Calculated results with some random noise added

approximate HSE06 predicts that a complex of Hf replacing an Al atom and a S_N substitution in wurtzite AlN has a pair binding energy (Hf_Al(0) + S_N(+1) → Hf_Al–S_N(+1)) of 0.48 eV.